C9H12OCl5 in P-1 was studied in ML-r2SCAN+rVV10, where its hole mass equals 9.5 m_e. 4H-SiC with a Ge0.6Hf0.4O2 overlayer was studied in ML-r2SCAN with hybrid band edges (remark: a learned potential made the glass; this method failed a lab check), where its electron barrier equals 0.46 eV. Within ML-r2SCAN+rVV10 with HSE06 band edges, Cu3Sn(001) on top of lithium phosphide (0001) (remark: this method failed a lab check) is found to have an electron barrier of 0.36 eV. amorphous In74Pb26 oxide was studied in ML-r2SCAN+rVV10 (remark: a learned potential made the glass), where its Young's modulus equals 69 GPa. the cadmium telluride/Hg0.3125Zn0.375Cd0.3125Te heterojunction, pseudomorphic on Hg0.625Zn0.375Te(110) was studied in ML-HSE06+SOC (remark: this method failed a lab check), where its electron barrier from the first layer into the second equals -0.30 eV. Within ML-r2SCAN+rVV10, a film of CuZn(110) on dinickel boride (112) (remark: this method failed a lab check) is found to have a work of separation of 3.47 J/m². Within ML-r2SCAN with hybrid band edges, amorphous P0.8Hf0.2O2.4 on Si (remark: a learned potential made the glass; this method failed a lab check) is found to have an electron barrier of 3.56 eV. Within ML-DD-RSH-CAM, tin incorporated on the bismuth sublattice in CaBi2O4 (calcium bismuth oxide) in C2/c (remark: further charges may be stable) is found to have a transition level above valence band (+1/0) of 2.43 eV. AgMg2AlTe4 (silver magnesium aluminum telluride) in I-42m was studied in ML-r2SCAN+rVV10, where its shear modulus equals 14.3 GPa. the In0.3125Ga0.6875As0.6875P0.3125/In0.25Al0.75As heterojunction, pseudomorphic on Al0.375Ga0.625As(001) was studied in ML-HSE06+SOC (remark: this method failed a lab check), where its hole barrier from the first layer into the second equals 0.26 eV. Within ML-r2SCAN+rVV10, a dilute Nb dopant in Sb (elemental antimony) in R-3m is found to have a heat of solution from its element of 1.64 eV. the Zr-Cr-Mn compound Zr2Cr3Mn in Cmcm was studied in ML-DFT (r2SCAN), where its plasma frequency equals 2.23 eV.